{"compound": "Sr4GeP4", "space_group": "C2/c", "system": "(021) surface", "method": "ML-r²SCAN", "ionization potential [eV]": 3.07}
{"compound": "Ga1 La1 Na2 Se4", "space_group": "I-42m", "system": "(211) surface plane", "method": "ML-r²SCAN", "ionization potential [eV]": 5.07}
{"compound": "Gd3Ta3Si4Ru2O24", "space_group": "P1", "system": "(110) surface", "method": "ML-GGA-PBEsol", "ionization potential [eV]": 5.70}
{"compound": "In4P2Te3", "space_group": "Imm2", "system": "(010) surface", "method": "ML-r2SCAN+rVV10", "ionization potential [eV]": 5.20}
{"compound": "Co2 O8 Ti3", "space_group": "C2/m", "system": "(100) surface plane", "method": "ML-r2SCAN+U", "ionization potential [eV]": 5.66}
{"compound": "In1 Mg1 N5 Sc2 Si1", "space_group": "P2_1", "system": "(101) surface plane", "method": "ML-r²SCAN", "ionization potential [eV]": 4.39}
{"compound": "ordered Sn0.5Ge0.5F3", "space_group": "Cc", "system": "(010) surface plane", "method": "ML-r²SCAN", "ionization potential [eV]": 8.29}
{"compound": "Mg2 N4 Si1", "space_group": "P-4", "system": "(100) surface plane", "method": "ML-r²SCAN", "ionization potential [eV]": 4.18}